| compound | space group | theory | result |
|---|---|---|---|
| CaCl$_{2}$(010) (Pnnm) on top of AgCd$_{2}$GaS$_{4}$(010) (Pmn2$_{1}$) | - | ML-r2SCAN+rVV10 with HSE06 band edges | valence offset (film less substrate) -1.89 eV |
| RaSrPuTi4S3O21 | P-1 | ML-r2SCAN meta-GGA | predicted band gap 1.30 eV |